Calculated results with some random noise added

| Formula | Space group | System | Method | Remark | Result |
|---|---|---|---|---|---|
| monoclinic HfO2 | - | nearest-neighbour pair of one Sr atom in place of a host Hf atom and In substituting for Hf | approximate HSE06 | the host may rearrange around In_Hf–Sr_Hf(+2); the host may rearrange around In_Hf–Sr_Hf(0) | location of ε(+2/0) above the valence band edge 0.29 eV |
| quartz (SiO2) | P3221 | Al_Si-Zr_Si pair | approximate HSE06 | - | position of the 0/-1 level above the VBM 1.55 eV |
| zinc-blende GaP | - | nearest-neighbour configuration of the V_Ga defect and S occupying one P site | approximate HSE06 | - | position of the -1/-2 level above the VBM 1.45 eV |
| cubic Y2O3 | - | Si on the Y sublattice and one Al atom in place of a host Y atom side by side | approximate HSE06 | some electrons of Al_Y–Si_Y(-2) may be the host's own | (-1/-2) level measured from the valence band maximum 5.69 eV |
| rhombohedral LaAlO3 | - | Ca_La-V_Al complex | approximate HSE06 | the host may rearrange around Ca_La–v_Al(0) | transition level above valence band (0/-4) 1.5 eV |
| CaF2 | Fm-3m | F_i-F_i pair | approximate HSE06 | - | transition level above valence band (+1/0) 0.57 eV |
| 4H-carborundum | - | substitutional vanadium on the Si site | approximate HSE06 hybrid DFT | - | (+1/0) level relative to the valence band maximum 1.11 eV |
| wurtzite GaN | - | Li_Ga-Li_i pair | approximate HSE06 | - | 0/-1 thermodynamic level (from VBM) -0.02 eV |
| β-Ga2O3 | - | nearest-neighbor pair of sulfur substituting for oxygen and aluminum replacing a gallium atom | approximate HSE06 | the host may rearrange around Al_Ga–S_O(+4) | ε(+4/+2) above the valence band maximum 0.67 eV |
| diamond cubic Si | - | complex of Se substituting for Si and a Sn_Si substitution | approximate HSE06 | - | +1/0 level relative to the VBM 1.64 eV |
| HfZrO4 | Pc | N substituting for O next to N in place of one O atom, an ordered alloy | approximate HSE06 | - | +2/+1 thermodynamic level (from VBM) 2.29 eV |
| zinc-blende GaAs | F-43m | O on As's site next to Si on Ga's site | approximate HSE06 | - | +2/0 level relative to the VBM 0.69 eV |
| zircon, ZrSiO4 | - | F atom occupying an O site next to the Si vacancy | approximate HSE06 | F_O–v_Si can rearrange into a lower defect | ε(0/-3) referenced to the valence band edge 2.7 eV |
| monoclinic ZrO2 | - | nearest-neighbour configuration of a vacancy left by a missing O atom and a single N atom replacing O | approximate HSE06 | - | position of the 0/-1 level above the VBM 4.47 eV |
| antiferrodistortive SrTiO3 | - | substitutional Fe on the Ti sublattice next to a vacant O site | approximate HSE06 | sensitive to the host's soft mode; the perfect host can distort, which the reference lacks | transition level above valence band (+1/0) 3.15 eV |
| bulk 2H-MoS2 | - | nearest-neighbour pair of Ta on the Mo sublattice and the Mo monovacancy | approximate HSE06 | Ta_Mo–v_Mo(-3) may not be converged | energy of the -2/-3 transition above the valence band top 1.69 eV |